Machine-learning estimates, not calculations

Compound & Space group & Case & Functional & Result \\
\hline
α-Al₂O₃ & - & F(O)-Ag(Al) associate & ML-predicted hybrid DFT (HSE06) & E_bind (neutral pair from neutral constituents, energy released on pairing) 7.89 eV \\
β-CSi & - & Cl(C)-Al(Si) associate & surrogate hybrid DFT (HSE06) & E_bind (Al(Si)′ + Cl(C)•• -> (Al(Si)-Cl(C))•, energy released on pairing) 1.69 eV \\
monoclinic HfO₂ & - & Hᵢ-Mn(Hf) associate & surrogate hybrid DFT (HSE06) & E_bind (neutral pair from neutral constituents, energy released on pairing) 4.25 eV \\
diamond cubic Si & - & N(Si)-Ag(Si) associate & estimated hybrid DFT (HSE06) & E_bind (n-type limit, EF = Ec, energy released on pairing) 1.75 eV \\
wurtzite GaN & P63mc & Ti on Ga's site next to interstitial Co & estimated hybrid DFT (HSE06) & E_bind (Ti(Ga)• + Coᵢ• -> (Ti(Ga)-Coᵢ)••, energy released on pairing) -0.36 eV \\
zinc-blende AsGa & F4̄3m, cubic & Ti(Ga)-Nb(Ga) associate & ML-predicted hybrid DFT (HSE06) & E_bind (neutral pair from neutral constituents, energy released on pairing) 0.18 eV \\